Within ML-r2SCAN, LaCoSi in Pnma is found to have an estimated band gap of 0.00 eV.